| compound | symmetry | theory | largest atomic magnetic moment [μB] |
|---|---|---|---|
| Fe4UTh | F-43m | ML-DFT-r2SCAN | 2.68 |
| Mg2Cu2O3 | Pmn21 | ML-DFT-r2SCAN | 0.56 |
| Fe3Ir4Ta | R-3m | ML-DFT-r2SCAN | 3.21 |
| CoNiO2 | Pnnm | ML-r2SCAN+U | 2.48 |